Fm-3m PbSe(110) on P-421m AgYTe2(100) by ML-r2SCAN+rVV10 with HSE06 band edges -> valence offset (film less substrate) 0.1 eV
CsCl (110) (Pm-3m) on a HgCdO2 (11-1) (C2/m) substrate by ML-r2SCAN+rVV10 with HSE06 band edges -> valence offset (film less substrate) -1.3 eV